Properties predicted by machine learning for materials that may not exist.

We ran ML-r²SCAN+rVV10 on P42/m PdS(101) on P-43m Cu3TaS4(100) (remark: this method failed a lab check) and found that its work of separation is 0.88 J/m2.
When Cr on Cu's site in Cu2In2Te3S (C2) (in the growth that favours it most) is calculated with ML-r²SCAN+rVV10 with HSE06 band edges (remark: further charges may be stable), the formation energy with the Fermi level at midgap is 1.49 eV.